formula; symmetry; functional; result
NdAgS2; P-1; ML-r2SCAN, averaged at 300 K, over all directions; average effective mass of holes 0.93 m0
(112)-oriented FeMn₂Pd₅ surface; I4/mmm, no. 139; ML-DFT-r2SCAN; E_vac − EF 4.41 eV